ML-r2SCAN+rVV10 predicts that Bi40Ga2Sr5As4 in Pbam has an atomic volume of 33.7 Å^3/atom.

ML-DFT (r2SCAN) gives CrNdTe3 in Pnma (T = 300 K) a frequency at which the normalised accumulated lattice thermal conductivity reaches 50% of 42.8 cm-1.